Surrogate-model predictions

Calculations on Pm-3m Cu3Au(110) on R-3m B6P(10-11) with ML-r2SCAN+rVV10 (remark: this method failed a lab check: work of separation) yield a work of separation of 3.06 J/m².
Calculations on Ir(110) [Fm3̄m] on top of KErTe₂(101̄4) [R3̄m] with ML-r2SCAN+rVV10 (remark: this method failed a lab check: work of separation) yield a work of separation of 2 J/m².
With ML-r2SCAN+rVV10, we obtain for P6422 TaSi2(0001) on Pm-3m ZrRu(111) a work of separation of 4.85 J/m².
Calculations on V₂O₅(001) [P2₁/m] on top of Li₃N(101̄0) [P6/mmm] with ML-r2SCAN+rVV10 yield a work of separation of 1.36 J/m².
Calculations on TiRu(111) [Pm3̄m] on top of LuIr₂(100) [Fd3̄m] with ML-r2SCAN+rVV10 yield a work of separation of 4.52 J/m².
Calculations on PdSi(111) [Pnma] on top of PtSe₂(0001) [P3̄m1] with ML-r2SCAN+rVV10 yield a work of separation of 0.93 J/m².
With ML-r2SCAN+rVV10, we obtain for P4/mbm Hf3Ge2(110) on I41/amd TiO2(101) (remark: this method failed a lab check: work of separation) a work of separation of 2.46 J/m².
With ML-r2SCAN+rVV10, we obtain for Si(111) [Fd3̄m] on top of Mg₂SiO₄(100) [Pnma] a work of separation of 1.16 J/m².
Calculations on SrNbO₃(100) [Pnma] on top of La₂O₃(110) [Ia3̄] with ML-r2SCAN+rVV10 (remark: this method failed a lab check: work of separation) yield a work of separation of 1.4 J/m².
With ML-r2SCAN+rVV10, we obtain for InTe(110) [Fm3̄m] on top of V₂GaC(0001) [P6₃/mmc] a work of separation of 2.64 J/m².
Calculations on P21/m Ir4Si5(001) on Pbam PbZrO3(011) with ML-r2SCAN+rVV10 (remark: this method failed a lab check: work of separation) yield a work of separation of 2.29 J/m².
With ML-r2SCAN+rVV10, we obtain for Zn(0001) [P6₃/mmc] on top of GaP(100) [F4̄3m] (remark: this method failed a lab check: work of separation) a work of separation of 1.14 J/m².
With ML-r2SCAN+rVV10, we obtain for Ta₂Te₃(201̄) [C2/m] on top of BaSiO₃(001) [P2₁2₁2₁] (remark: this method failed a lab check: work of separation) a work of separation of 0.34 J/m².
With ML-r2SCAN+rVV10, we obtain for Ibam Ti6Ge5(110) on Pnnm CuSe2(001) a work of separation of 2.68 J/m².
With ML-r2SCAN+rVV10, we obtain for R-3 NaBiO3(0001) on P4/nmm BiOI(001) a work of separation of 0.22 J/m².
Calculations on Ni(111) on NiGe(111) (MnP structure) with ML-r2SCAN+rVV10 (remark: this method has passed no lab check, and failed one on pairs that react) yield a work of separation of 3.48 J/m².
Calculations on LaSb(100) [Fm3̄m] on top of TiO(201̄) [C2/m] with ML-r2SCAN+rVV10 yield a work of separation of 1.15 J/m².
With ML-r2SCAN+rVV10, we obtain for Y₃Ge₄(001) [Cmcm] on top of Hf(0001) [P6₃/mmc] a work of separation of 2.99 J/m².
With ML-r2SCAN+rVV10, we obtain for SrMg₂N₂(0001) [P3̄m1] on top of GaN(111)A [F4̄3m] a work of separation of 2.56 J/m².
With ML-r2SCAN+rVV10, we obtain for I-42d CuAlS2(110) on P42/nmc ZrO2(100) a work of separation of 1.74 J/m².
With ML-r2SCAN+rVV10, we obtain for TbZn(100) [Pm3̄m] on top of Pt(100) [Fm3̄m] a work of separation of 5.17 J/m².
Calculations on YPt₂(110) [Fd3̄m] on top of Li(110) [Im3̄m] with ML-r2SCAN+rVV10 yield a work of separation of 2.58 J/m².
With ML-r2SCAN+rVV10, we obtain for MgB₂(0001) [P6/mmm] on top of Nb₃B₂(100) [P4/mbm] a work of separation of 5.29 J/m².
Calculations on Pt₃Ge(101) [I4/mcm] on top of Al(100) [Fm3̄m] with ML-r2SCAN+rVV10 yield a work of separation of 3.68 J/m².
With ML-r2SCAN+rVV10, we obtain for Ir(100) [Fm3̄m] on top of LaMg₃(111) [Fm3̄m] a work of separation of 4.35 J/m².
With ML-r2SCAN+rVV10, we obtain for LiF(100) [Fm3̄m] on top of Rb₂TeCl₆(100) [Fm3̄m] a work of separation of 0.14 J/m².
With ML-r2SCAN+rVV10, we obtain for In(101) on YTaO4(010) (M′-fergusonite structure) (remark: this method failed a lab check: a work of adhesion's change between two substrates) a work of separation of 0.44 J/m².
Calculations on Pm-3m CoAl(110) on Pm-3m BaMoO3(100) with ML-r2SCAN+rVV10 yield a work of separation of 2.53 J/m².
Calculations on Pm-3m Ti3InN(100) on Pm-3m KZnF3(110) with ML-r2SCAN+rVV10 (remark: this method failed a lab check: work of separation) yield a work of separation of 1.41 J/m².
With ML-r2SCAN+rVV10, we obtain for RuAl(110) on Ta2O5(100) (B-type pentoxide structure) (remark: this method failed a lab check: a work of adhesion's change between two substrates) a work of separation of 1.5 J/m².
With ML-r2SCAN+rVV10, we obtain for FeSi(100) [P2₁3] on top of NaF(100) [Fm3̄m] a work of separation of 0.72 J/m².
With ML-r2SCAN+rVV10, we obtain for Gd₂BiO₂(101) [I4/mmm] on top of NbSi₂(101̄1) [P6₂22] a work of separation of 1.79 J/m².